Neural-network predictions for materials that may not exist (not calculations):

We ran ML-r²SCAN+rVV10 with HSE06 band edges on Na$_2$TiF$_6$(10$\bar{1}$1) [P$\bar{3}$1m] covered by ζ-Fe2N-type W$_2$C(111), lattice match 4 (remark: this method failed a lab check) and found that its n-type Schottky barrier height is 0.6 eV.